Machine-learning estimates, not calculations

Compound	Functional	Remark	Work of interfacial separation [J/m^2]
R-3m CuGaO2(01-12) on top of P4_2/mnm MgSb2O6(001)	ML-r2SCAN+rVV10	-	1.17
R32 Ni3S2(10-11) on top of Pm-3m KMgH3(100)	ML-r2SCAN+rVV10	this method failed a lab check: work of separation	0.73
Cmcm CaTi2O4(001) on top of I-42d SiO2(001)	ML-r2SCAN+rVV10	this method failed a lab check: work of separation	2.27
Pm-3m TiRe(100) on top of Cmc2_1 MoP2(010)	ML-r2SCAN+rVV10	-	4.69
Imm2 Cu2SnTe3(121) on top of Cmcm CaAg(001)	ML-r2SCAN+rVV10	-	1.53
Fd-3m Si(100) on top of R-3m Bi2GeTe4(0001)	ML-r2SCAN+rVV10	-	0.74
P4/mmm CoPt(001) on P-43m Cu3TaSe4(100)	ML-r2SCAN+rVV10	this method failed a lab check: work of separation	1.87
Fddd RuAl2(111) on top of Immm Li2PdO2(001)	ML-r2SCAN+rVV10	-	1.99
C2/m Sr2Ru3O10(100) on top of P6_3/mmc Nb4AlC3(0001)	ML-r2SCAN+rVV10	-	3.79
F-43m GaN(110) on top of R-3m Al4C3(0001)	ML-r2SCAN+rVV10	-	1.59
Cmcm ScGe2(010) on top of Fd-3m LiGa(111)	ML-r2SCAN+rVV10	-	1.42
P-6m2 WC(10-10) on P6/mmm ThNi2(0001)	ML-r2SCAN+rVV10	-	4.73